Machine-learning estimates:

ML-r²SCAN gives the (11-23) surface of Sc2HfTaOs4 (space group R-3m) a work function of 3.8 eV.
ML-r2SCAN+rVV10 predicts that Sc2GeSe4 (space group C2/m) has a bulk modulus B of 53 GPa.
ML-r²SCAN gives non-crystalline germanium-selenium-sulfur (29 at.% Ge, 11 at.% Se and 60 at.% S) (remark: a learned potential made the glass) a static dielectric constant of 5.9.
ML-r2SCAN+rVV10 gives LuHI₂ (space group P6₃/mmc) an electron effective mass of 0.9 m0.
ML-r2SCAN+rVV10 gives C₂₆H₁₄Cl₂N₂O₄ (space group Cc) a rigidity modulus of 6 GPa.
ML-r²SCAN predicts that the (01-15) surface of Cs2Cd2O3 (space group R-3m) has an E_surf of 0.3 J/m^2.
an ML model of a dielectric-dependent hybrid with spin–orbit coupling gives the YScO₃/NaSbO₃ heterojunction (substrate: SrTiO₃(001)) (remark: this method failed a lab check) a conduction band discontinuity ΔEc (positive if higher in the second layer) of -4.0 eV.
ML-r2SCAN+U predicts that Zr3Sc2BeCo2SnO15 (space group P-1) has an electron effective mass of 8 m0.
ML-r2SCAN+rVV10 with HSE06 band edges gives the interface between Ce(111) and HfO₂(−111) (baddeleyite type) an n-type Schottky barrier height of 1.3 eV.
ML-r2SCAN+D3 predicts that non-crystalline silicon-tellurium-selenium-sulfur (22 at.% Si, 33 at.% Te, 34 at.% Se and 11 at.% S) (remark: a learned potential made the glass) has an energy of formation of -0.2 eV per atom.
ML-r2SCAN+rVV10 predicts that monoclinic Li₃TaO₄(001) on rhombohedral Al₂O₃(01-12) (remark: this method failed a lab check) has a work of separation of 2.3 J/m^2.
ML-r2SCAN+rVV10 gives non-crystalline (Mg₀.₈₁Ba₀.₁₉)O (remark: a learned potential made the glass) an elastic modulus of 88 GPa.
ML-r2SCAN+rVV10 with HSE06 band edges predicts that the 1L-HfSe₂/Re(10-10) interface (remark: this method failed a lab check) has an n-type Schottky barrier height of 0.3 eV.
ML-r2SCAN+D4 predicts that silver metasilicate (Ag₂SiO₃) (space group P2₁/c) has a rigidity modulus of 19 GPa.
ML-r2SCAN+rVV10 with HSE06 band edges predicts that cubic Ge(111) with a rhombohedral BaSiF₆(11-20) overlayer has a valence band discontinuity ΔEv (positive if higher in the film) of -6.0 eV.
ML-r2SCAN, from the Fermi surface gives La2Cu6P3 (space group P-62m) a direction-averaged plasma frequency of 2.7 eV.